Machine-learning estimates, not calculations

We ran ML-estimated r2SCAN+rVV10 on rock-salt MgO (100) covered by tetragonal SrNb4O6 (001) (remark: this method failed a lab check: work of separation) and found that its work of interfacial separation is 1.79 J/m2.
We ran ML-estimated r2SCAN+rVV10 on cubic SiGe (110) covered by cubic SiC2N4 (110) and found that its work of interfacial separation is 0.88 J/m2.
We ran ML-estimated r2SCAN+rVV10 on bcc V (110) covered by tetragonal YSi2 (103) and found that its work of interfacial separation is 3.46 J/m2.
We ran ML-estimated r2SCAN+rVV10 on tetragonal Ti5Si4 (101) covered by hexagonal Pt2Ge (10-11) and found that its work of interfacial separation is 4.15 J/m2.
We ran ML-estimated r2SCAN+rVV10 on a film of Ta (110) on MnP-structured NiGe (210) (remark: this method has passed no lab check, and failed one on pairs that react) and found that its work of separation (WoS) is 3.56 J/m2.
When fcc Au (110) covered by hexagonal SrPd5 (10-10) is calculated with ML-estimated r2SCAN+rVV10, the work of interfacial separation is 2.77 J/m2.
We ran ML-estimated r2SCAN+rVV10 on trigonal HfTe2 (0001) covered by rutile RuO2 (100) and found that its work of interfacial separation is 0.35 J/m2.
When tetragonal Ta3B2 (110) covered by tetragonal Sn (100) is calculated with ML-estimated r2SCAN+rVV10, the work of interfacial separation is 3.26 J/m2.
We ran ML-estimated r2SCAN+rVV10 on orthorhombic PtF4 (010) covered by TiO2 (101) [P42/mnm] and found that its work of interfacial separation is 1.02 J/m2.
When I4/mmm Ba2ZrS4(001) on F-43m NdPdBi(110) is calculated with ML-estimated r2SCAN+rVV10, the work of interfacial separation is 0.83 J/m2.
When a film of NiAl (110) on rock salt-structured ZrN (001) is calculated with ML-estimated r2SCAN+rVV10 (remark: this method has passed no lab check, and failed one on pairs that react), the work of separation (WoS) is 2.36 J/m2.
When a film of In (101) on C-terminated antiperovskite-structured Ti3AlC (001) is calculated with ML-estimated r2SCAN+rVV10 (remark: this method has passed no lab check, and failed one on pairs that react), the work of separation (WoS) is 2.07 J/m2.
When monoclinic CuNbO3 (110) covered by monoclinic Ag2SiS3 (001) is calculated with ML-estimated r2SCAN+rVV10, the work of interfacial separation is 0.58 J/m2.
We ran ML-estimated r2SCAN+rVV10 on cubic Mo3Ga (111) covered by trigonal Ta2C (0001) and found that its work of interfacial separation is 4.87 J/m2.
We ran ML-estimated r2SCAN+rVV10 on tetragonal Sr2TiO4 (001) covered by hexagonal Pr (0001) (remark: this method failed a lab check: work of separation) and found that its work of interfacial separation is 1.34 J/m2.
We ran ML-estimated r2SCAN+rVV10 on orthorhombic Co2Si (001) covered by tetragonal TaAs (001) and found that its work of interfacial separation is 4.59 J/m2.
When trigonal Ge2As2Te5 (0001) covered by hexagonal Sc5Si3 (0001) is calculated with ML-estimated r2SCAN+rVV10 (remark: this method failed a lab check: work of separation), the work of interfacial separation is 2.44 J/m2.
We ran ML-estimated r2SCAN+rVV10 on cubic RhSi (100) covered by cubic NbC (100) and found that its work of interfacial separation is 2.87 J/m2.
We ran ML-estimated r2SCAN+rVV10 on cubic Ba2MgWO6 (111) covered by hexagonal MoS2 (0001) and found that its work of interfacial separation is 0.51 J/m2.
We ran ML-estimated r2SCAN+rVV10 on rhombohedral KLaTe2 (0001) covered by trigonal TiS2 (0001) and found that its work of interfacial separation is 0.34 J/m2.
We ran ML-estimated r2SCAN+rVV10 on rutile RuO2 (101) covered by α-MoB (001) and found that its work of interfacial separation is 2.98 J/m2.
We ran ML-estimated r2SCAN+rVV10 on a film of Ni (111) on rock salt-structured BaO (110) (remark: this method failed a lab check: a work of adhesion's change between two substrates) and found that its work of separation (WoS) is 1.28 J/m2.
When tetragonal MgSiAs2 (001) covered by rhombohedral Ba2BiSbO6 (01-12) is calculated with ML-estimated r2SCAN+rVV10, the work of interfacial separation is 1.39 J/m2.
When cubic Laves phase ZrW2 (111) covered by hexagonal TaSi2 (0001) is calculated with ML-estimated r2SCAN+rVV10, the work of interfacial separation is 5.26 J/m2.
When rhombohedral Ni3Se2 (01-12) covered by D8m V5Si3 (100) is calculated with ML-estimated r2SCAN+rVV10, the work of interfacial separation is 3.15 J/m2.
We ran ML-estimated r2SCAN+rVV10 on tetragonal CuInS2 (101) covered by cubic NiAl (110) (remark: this method failed a lab check: work of separation) and found that its work of interfacial separation is 1.24 J/m2.
We ran ML-estimated r2SCAN+rVV10 on Tl(0001) on TiSi2(001) (C49 structure) (remark: this method has passed no lab check, and failed one on pairs that react) and found that its work of separation (WoS) is 1.16 J/m2.
When a film of Cu3Au (111) on Al2O3 (0001) (corundum type) is calculated with ML-estimated r2SCAN+rVV10 (remark: this method failed a lab check: a work of adhesion's change between two substrates), the work of separation (WoS) is 1.29 J/m2.
When cubic ZrB12 (100) covered by cubic Laves phase PrPt2 (100) is calculated with ML-estimated r2SCAN+rVV10, the work of interfacial separation is 3.84 J/m2.
We ran ML-estimated r2SCAN+rVV10 on monoclinic BiVO4 (010) covered by cubic YH2 (110) (remark: this method failed a lab check: work of separation) and found that its work of interfacial separation is 2 J/m2.
When half-Heusler TaRuSb (110) covered by fcc Cu (111) is calculated with ML-estimated r2SCAN+rVV10 (remark: this method failed a lab check: work of separation), the work of interfacial separation is 3.1 J/m2.
When cubic TiPtGe (100) covered by tetragonal Sr2Nb5O9 (001) is calculated with ML-estimated r2SCAN+rVV10 (remark: this method failed a lab check: work of separation), the work of interfacial separation is 2.03 J/m2.